Surrogate-model predictions

ML-r²SCAN+rVV10 predicts that TiB2(0001) [P6/mmm]/TiS2(0001) [P-3m1] (remark: this method failed a lab check: work of separation) has an ideal work of separation of 3.64 J/m^2.
ML-r²SCAN+rVV10 gives CsAuCl3(112) [I4/mmm]/Ca2Nb2O7(110) [Fd-3m] an ideal work of separation of 0.23 J/m^2.